Surrogate-model predictions

We ran ML-predicted r2SCAN+rVV10 on Pd(111) in contact with N-terminated Ti₃AlN(111) (remark: this method has passed no lab check, and failed one on pairs that react) and found that its ideal work of separation (W_sep) is 3.72 J/m^2.
We ran ML-predicted r2SCAN+rVV10 on R-3m CaCN2(11-20) on Pna21 ZnSiN2(100) and found that its separation work is 1.35 J/m^2.
When Pm-3m Ti3AlN(110) on P-3m1 MgI2(0001) is calculated with ML-predicted r2SCAN+rVV10 (remark: this method failed a lab check: work of separation), the separation work is 0.53 J/m^2.
When the Pm-3n V₃Sb(100)/Fm-3m CoSi₂(110) interface is calculated with ML-predicted r2SCAN+rVV10, the separation work is 3.64 J/m^2.
We ran ML-predicted r2SCAN+rVV10 on the I4/mmm Pt₂Si(101)/C2/c SrAl₄O₇(100) interface (remark: this method failed a lab check: work of separation) and found that its separation work is 0.76 J/m^2.
We ran ML-predicted r2SCAN+rVV10 on the Fm-3m NdTe(100)/P6₃/mmc TaS₂(0001) interface and found that its separation work is 1.37 J/m^2.
We ran ML-predicted r2SCAN+rVV10 on the Fm-3m AcH₂(111)/Fm-3m Co(110) interface and found that its separation work is 2.55 J/m^2.
When the Fm-3m RbBr(100)/F-43m NdPdBi(100) interface is calculated with ML-predicted r2SCAN+rVV10, the separation work is 0.56 J/m^2.